Machine-learning estimates, not calculations

crystal; space group; system; method; remark; ε(3+/2+) − Ev [eV]
4H-SiC; P6₃mc; complex of substitutional Sb on the Si site and substitutional Cl on the C site; estimated DFT-HSE06; shallow levels aren't counted; 1.07
B4 ZnO; -; complex of a Ni interstitial and substitutional Lu on the Zn site; ML-DFT-HSE06; shallow levels aren't counted; 0.35